Task: estimate the ML-r²SCAN result for amorphous Zr50Y39Al11 oxide (remark: a learned potential made the glass).
Answer: static dielectric constant 20.4

Task: estimate the ML-r²SCAN result for amorphous W32As31Te37 (remark: a learned potential made the glass).
Answer: static dielectric constant 19.2

Task: estimate the ML-r²SCAN result for amorphous Pt61Nb33Pb6 oxide (remark: a learned potential made the glass).
Answer: static dielectric constant 18.0

Q: What does ML-r²SCAN give for a-Si24Sr9.1Zr3.3O63.6 (remark: a learned potential made the glass)?
A: The static dielectric constant is 7.5.